CuPd(110)/β-NaFeO2-type LiGaO₂(100) interface by ML-r2SCAN+rVV10 with HSE06 band edges -> electron Schottky barrier 2.16 eV
TiN(001)/SnO2-terminated cubic perovskite-type BaSnO₃(001) interface by ML-r2SCAN+rVV10 with HSE06 band edges -> electron Schottky barrier -0.70 eV
Cu(111)/Ga₂O₃(010) (β-gallia type) interface by ML-r2SCAN+rVV10 with HSE06 band edges -> electron Schottky barrier 1.35 eV
Al(001)/rock salt-type CaO(110) interface by ML-r2SCAN+rVV10 with HSE06 band edges -> electron Schottky barrier 1.25 eV
Cu(001)/matlockite-type BiOCl(001) interface by ML-r2SCAN+rVV10 with HSE06 band edges -> electron Schottky barrier -0.17 eV
TiN(001)/wolframite-type ZnWO₄(010) interface by ML-r2SCAN+rVV10 with HSE06 band edges -> electron Schottky barrier 0.16 eV
In(101)/scheelite-type SrMoO₄(001) interface by ML-r2SCAN+rVV10 with HSE06 band edges -> electron Schottky barrier 0.75 eV
Al(111)/scheelite-type CaMoO₄(001) interface by ML-r2SCAN+rVV10 with HSE06 band edges -> electron Schottky barrier 0.44 eV
Os(0001)/baryte-type BaSO₄(001) interface by ML-r2SCAN+rVV10 with HSE06 band edges -> electron Schottky barrier 4.29 eV
Ga(010) on Nb2O5(111) (B-type pentoxide structure) by ML-r2SCAN+rVV10 with HSE06 band edges -> electron Schottky barrier 0.40 eV
Bi(0001)/rock salt-type SrO(110) interface by ML-r2SCAN+rVV10 with HSE06 band edges -> electron Schottky barrier 1.74 eV
Ni(111)/monoclinic tungsten trioxide-type WO₃(1̄01) interface by ML-r2SCAN+rVV10 with HSE06 band edges -> electron Schottky barrier 0.00 eV
Ag(111)/rock salt-type ScN(001) interface by ML-r2SCAN+rVV10 with HSE06 band edges -> electron Schottky barrier -0.07 eV
Pb(111) on KBr(001) (rock salt structure) by ML-r2SCAN+rVV10 with HSE06 band edges -> electron Schottky barrier 2.46 eV
Pt(001)/orthorhombic perovskite-type LaInO₃(001) interface by ML-r2SCAN+rVV10 with HSE06 band edges -> electron Schottky barrier 2.11 eV
Ba(110)/trigonal boria-type B₂O₃(011̄1) interface by ML-r2SCAN+rVV10 with HSE06 band edges -> electron Schottky barrier 1.71 eV
Pt(111)/rock salt-type CaO(110) interface by ML-r2SCAN+rVV10 with HSE06 band edges -> electron Schottky barrier 2.77 eV
Pd(111)/rock salt-type MgO(110) interface by ML-r2SCAN+rVV10 with HSE06 band edges -> electron Schottky barrier 3.62 eV
Re(0001) on La2SiO5(−101) (X1 oxyorthosilicate structure) by ML-r2SCAN+rVV10 with HSE06 band edges -> electron Schottky barrier 2.61 eV
Mo(110)/olivine-type BeAl₂O₄(101) interface by ML-r2SCAN+rVV10 with HSE06 band edges -> electron Schottky barrier 4.16 eV
Cu(111)/bismite-type Bi₂O₃(010) interface by ML-r2SCAN+rVV10 with HSE06 band edges -> electron Schottky barrier 1.25 eV
Ir(111) on Si3N4(0001) (β-silicon nitride structure) by ML-r2SCAN+rVV10 with HSE06 band edges -> electron Schottky barrier 4.25 eV
Be(0001) on SnO2-ended BaSnO3(001) (cubic perovskite structure) by ML-r2SCAN+rVV10 with HSE06 band edges -> electron Schottky barrier -0.30 eV
AgMg(110)/Ca-terminated orthorhombic perovskite-type CaTiO₃(010) interface by ML-r2SCAN+rVV10 with HSE06 band edges -> electron Schottky barrier 0.54 eV
Au(001)/B-type pentoxide-type Ta₂O₅(100) interface by ML-r2SCAN+rVV10 with HSE06 band edges -> electron Schottky barrier 0.77 eV
CuZn(110)/M′-fergusonite-type YTaO₄(010) interface by ML-r2SCAN+rVV10 with HSE06 band edges -> electron Schottky barrier 1.19 eV
Ga(010) on YTaO4(−111) (M′-fergusonite structure) by ML-r2SCAN+rVV10 with HSE06 band edges -> electron Schottky barrier 1.60 eV
Ir(111)/lithium niobate-type LiTaO₃(112̄0) interface by ML-r2SCAN+rVV10 with HSE06 band edges -> electron Schottky barrier 1.97 eV
Cd(0001) on LiGaO2(010) (β-NaFeO2 structure) by ML-r2SCAN+rVV10 with HSE06 band edges -> electron Schottky barrier 1.54 eV
CuAu(101) on NaTaO3(120) (orthorhombic perovskite structure) by ML-r2SCAN+rVV10 with HSE06 band edges -> electron Schottky barrier 0.38 eV
NiAl(110)/monazite-type LaPO₄(010) interface by ML-r2SCAN+rVV10 with HSE06 band edges -> electron Schottky barrier 3.36 eV
Zn(0001)/γ-LiAlO2-type LiAlO₂(100) interface by ML-r2SCAN+rVV10 with HSE06 band edges -> electron Schottky barrier 2.31 eV